Output of a DFT surrogate for known or invented materials (not simulated directly).

Within ML-DFT (r2SCAN), Au$_{3}$SnIn$_{24}$Zn$_{4}$ (R-3) is found to have an enthalpy of formation of -0.01 eV atom⁻¹.

Mn$_{2}$SiTe (I4$_{1}$/amd) was studied in ML-DFT (r2SCAN), where its enthalpy of formation equals -0.22 eV atom⁻¹.